Machine-learning estimates, not calculations

Q: What does estimated HSE06 give for a complex of silicon replacing oxygen and arsenic replacing oxygen in romarchite (SnO)?
A: The pairing energy (positive if bound) for As_O[-] + Si_O[4+] + 2 h⁺ ⇌ (As_O–Si_O)[5+] is 2.02 eV.

Task: estimate the surrogate HSE06 result for C on Ga's site next to Y on Ga's site in wurtzite GaN (P63mc).
Answer: pairing energy (positive if bound) for C_Ga[2+] + Y_Ga[0] ⇌ (C_Ga–Y_Ga)[2+] 0.79 eV

Q: What does estimated HSE06 give for a complex of substitutional tellurium and substitutional nitrogen in Ge?
A: The pairing energy (positive if bound) for Fermi level at the valence band maximum is 1.08 eV.

Q: What does ML-predicted HSE06 give for Li on Zr's site next to Na on Zr's site in HfZrO4 (Pc) (an ordered alloy)?
A: The pairing energy (positive if bound) for Fermi level at the host's own trapped hole's level is 0.94 eV.

Q: What does ML-predicted HSE06 give for a complex of molybdenum replacing hafnium and aluminum replacing hafnium in ferroelectric orthorhombic HfO2 (remark: shallow levels aren't counted)?
A: The ε(6-/7-) − Ev is 6.01 eV.

Task: estimate the ML-estimated HSE06 result for O on C's site next to Pt on C's site in 3C-SiC (F-43m).
Answer: pairing energy (positive if bound) for Fermi level at the conduction band minimum 2.13 eV

Q: What does estimated HSE06 give for a complex of silicon replacing titanium and manganese replacing titanium in rutile TiO2?
A: The pairing energy (positive if bound) for Mn_Ti[+] + Si_Ti[0] ⇌ (Mn_Ti–Si_Ti)[+] is 0.12 eV.

Q: What does surrogate HSE06 give for Sr on Zn's site next to interstitial H in InGaZnO4 (P2/m) (an ordered alloy)?
A: The pairing energy (positive if bound) for neutral defects is 0.22 eV.

Q: What does ML-predicted HSE06 give for interstitial K next to interstitial K in rutile GeO2 (P42/mnm)?
A: The pairing energy (positive if bound) for K_i[+] + K_i[+] ⇌ (K_i–K_i)[2+] is -0.15 eV.

Task: estimate the ML-estimated HSE06 result for a complex of interstitial oxygen and aluminum replacing gallium in GaAs.
Answer: pairing energy (positive if bound) for Al_Ga[0] + O_i[0] ⇌ (Al_Ga–O_i)[0] 0.31 eV

Task: estimate the estimated HSE06 result for interstitial Fe next to interstitial Na in diamond cubic Si (Fd-3m).
Answer: pairing energy (positive if bound) for Fermi level at the conduction band minimum 0.15 eV

Task: estimate the ML-predicted HSE06 result for F on O's site next to Nb on Y's site in cubic Y2O3 (Ia-3).
Answer: pairing energy (positive if bound) for neutral defects 0.32 eV